Properties predicted by machine learning for materials that may not exist (not calculations)

glaserite-type K₃LuV₂O₈, 300 K by ML-r²SCAN → κ_lat without phonon-isotope scattering 1.1 W/mK
orthorhombic Mg₇Zn₆Ga₅Cu (Immm, #71) by ML-r²SCAN → plasma frequency 5.8 eV
tetragonal Ba₃CaON₂ (P4/mmm, #123) by ML-r²SCAN → hole effective mass mp* 0.8 m_e
orthorhombic BaNd₂O₄ (Pnma, #62) by ML-r²SCAN → hole effective mass mp* 4 m_e
monoclinic PdSnGe₂O₇ (C2, #5) by ML-r²SCAN → static dielectric constant κ 10
amorphous Ge45S38Te17 by ML-r2SCAN+rVV10 (remark: a learned potential made the glass) → density ρ 4.1 g/cc
tetragonal LaZnFeS₄ (P4mm, #99) by ML-r²SCAN → ΔEf -1.2 eV per atom
CsPbBr₃(110) (Pm-3m)/BeTe(110) (F-43m) interface by ML-r2SCAN+rVV10 (remark: this method failed a lab check) → work of separation 0.4 J/m²
76.5TiO₂–14.8Ta₂O₅–8.6Al₂O₃ glass (mol%) by ML-r2SCAN+rVV10 (remark: a learned potential made the glass) → Young's modulus of elasticity 115 GPa
La2CuS4 (P21/c), Cu on S's site by ML-HSE (remark: further charges may be stable) → acceptor level (1-/0) above Ev 1.9 eV
NZP-type RbZr₂(PO₄)₃ by ML-HSE → high-frequency dielectric constant 2.7
(010) monoclinic Ba₃MgFeBi₂O₁₀ surface (Cc, #9) by ML-r2SCAN+rVV10 → surface energy per unit area 1.1 J/m²
(01-15) rhombohedral SrTi₃Ge₃PbO surface (R3m, #160) by ML-r²SCAN → surface energy per unit area 0.9 J/m²
GaAs₀.₉₃₇₅P₀.₀₆₂₅/Cd₀.₂₅Mg₀.₇₅S heterostructure on a (001) In₀.₃₁₂₅Al₀.₆₈₇₅As₀.₇₅P₀.₂₅ substrate by ML-HSE06 + spin-orbit coupling (remark: this method failed a lab check) → VBO (GaAs₀.₉₃₇₅P₀.₀₆₂₅ − Cd₀.₂₅Mg₀.₇₅S) 2.2 eV
(130) orthorhombic Mg₂ZnSeS₂ surface (Cmc2₁, #36) by ML-r²SCAN → surface energy per unit area 0.5 J/m²
tetragonal Mg₂Nb₈Co₁₁Ge₂ (I4/m, #87) by ML-r²SCAN → predicted bandgap 0.0 eV
monoclinic RbP₂O₂ (C2/m, #12) by ML-HSE → predicted bandgap 2.8 eV
orthorhombic Dy₂ZrO₅ (Pnma, #62), neutral oxygen vacancy (V_O), O-rich regime by ML-r²SCAN → ΔEf 6.3 eV
cubic InTaF₆ (I23, #197) by ML-HSE → predicted bandgap 5.1 eV
monoclinic KGdGe₂O₆ (C2/c, #15) by ML-HSE → predicted bandgap 5.3 eV
Fe23O25 (P-1) by ML-r2SCAN+U, with HSE06's ε∞ → static dielectric constant κ 17
monoclinic Si₂Te₃S (Cm, #8), phosphorus replacing silicon (P_Si) by ML-r2SCAN+rVV10 with HSE06 band edges (remark: further charges may be stable) → donor level (0/1+) above Ev 0.8 eV
monolayer GaS on Ta(111) by ML-r2SCAN+rVV10 with HSE06 band edges (remark: this method failed a lab check) → n-type Schottky barrier 1.7 eV
triclinic BiH₁₆C₂₇S₂IO₇ (P-1, #2) by ML-r2SCAN+rVV10 → G-modulus 6 GPa